compound  method  remark  E-modulus [GPa]
Co0.59Nb0.28Ga0.13 glass  ML-DFT (r2SCAN)  a learned potential made the glass; the modulus is about 15% above a fully relaxed glass's  148